According to ML-HSE06, triclinic H₁₄C₁₈Se₂SO₄ (P-1) has a high-frequency dielectric constant ε∞ of 3.21.
According to ML-HSE06, BiInSe3 (R-3) has a high-frequency dielectric constant ε∞ of 11.3.
At the ML-r2SCAN level, monoclinic Ba₂BiInO₆ (C2/m) shows an electronic part of the relative permittivity at the r²SCAN level of 5.23.
At the ML-HSE06 level, orthorhombic Bi₃O₇V (C222₁) shows a high-frequency dielectric constant ε∞ of 7.05.
According to ML-r2SCAN, Ba3NaScS8 (P-3m1) has a high-frequency dielectric constant ε∞ of 5.08.
According to ML-r2SCAN, Ca2SiS4 (P21) has an electronic part of the relative permittivity at the r²SCAN level of 4.66.
According to ML-HSE06, rhombohedral As₂FeRuTe₂ (R-3m) has a high-frequency dielectric constant ε∞ of 19.9.
At the ML-HSE06 level, orthorhombic Ba₃O₅Ru (Pnma) shows a high-frequency dielectric constant ε∞ of 4.48.
At the ML-HSE06 level, monoclinic lithium orthotantalate (P2/c) shows a high-frequency dielectric constant ε∞ of 3.45.
According to ML-HSE06, monoclinic AsO₁₀P₂Ti₂ (P2₁/c) has a high-frequency dielectric constant ε∞ of 3.43.
At the ML-HSE06 level, tetragonal CrO₆PtW (P4₂nm) shows a high-frequency dielectric constant ε∞ of 7.60.
According to ML-r2SCAN, monoclinic MnPTe (P2₁/c) has a high-frequency dielectric constant ε∞ of 19.3.
According to ML-HSE06, orthorhombic InNOZn (Pca2₁) has a high-frequency dielectric constant ε∞ of 5.44.
According to ML-HSE06, triclinic AuLuP₂S₆ (P-1) has a high-frequency dielectric constant ε∞ of 5.75.
According to ML-r2SCAN, orthorhombic Ga₄O₉Sr₃ (Cmm2) has an electronic part of the relative permittivity at the r²SCAN level of 3.23.
According to ML-HSE06, SrTa14Mo3O36 (C2) has a high-frequency dielectric constant ε∞ of 6.56.